A fitted model's guesses for real and hypothetical materials

Crystal  Method  Remark  Separation work [J/m²]
Sc₃InN(100) on AlGaAs₂(100) [zincblende (110)]  ML-r2SCAN+rVV10  this method failed a lab check  1.7
CaCd₂As₂(0001) on LaNi₂(111)  ML-r2SCAN+rVV10  this method failed a lab check  2.1
Bi(0001) on Sb(0001), lattice match 2  ML-r2SCAN+rVV10  this method failed a lab check  0.4
Rb₂S₃(010) on hexagonal Si₃N₄(0001), lattice match 2  ML-r2SCAN+rVV10  this method failed a lab check  1.4
Gd₂Sn₂O₇(110) on Na₂S(110), lattice match 2  ML-r2SCAN+rVV10  this method failed a lab check  0.8
Fm-3m YP(100) on Pnma CaTiO3(100)  ML-r2SCAN+rVV10  this method failed a lab check  1.0
NbSb₂(10-1) on BiF₃(100)  ML-r2SCAN+rVV10  this method failed a lab check  0.4
In₄Sn₃O₁₂(100) on Hf₃Al₃C₅(0001)  ML-r2SCAN+rVV10  this method failed a lab check  3.5
monoclinic Al₂O₃(100) on LaH₂(111)  ML-r2SCAN+rVV10  this method failed a lab check  1.0
hexagonal Co(10-10) on NiAl(110)  ML-r2SCAN+rVV10  this method failed a lab check  3.8
V₂AlC(0001) on CaCO₃(10-11)  ML-r2SCAN+rVV10  this method failed a lab check  1.2
PtP₂(110) on PdCu₃(100)  ML-r2SCAN+rVV10  this method failed a lab check  3.0
MoP(10-10) on LaFSe(111) [Cmce]  ML-r2SCAN+rVV10  this method failed a lab check  0.7
P2/c GdTaO4(001) on F-43m InP(110)  ML-r2SCAN+rVV10  this method failed a lab check  0.6
4H SiC(0001)B on trigonal SiO₂(10-10)  ML-r2SCAN+rVV10  this method failed a lab check  4.0
P-4m2 AlInAs2(001) [zincblende (100)] on R-3m CaGa2As2(11-20)  ML-r2SCAN+rVV10  this method failed a lab check  0.9